Estimated by a model fitted to DFT

With ML-r²SCAN+rVV10, we obtain for Nb3Ge(100) [Pm-3n] on top of AgScO2(01-12) [R-3m] (remark: this method failed a lab check: work of separation) a W_sep of 2.35 J m-2.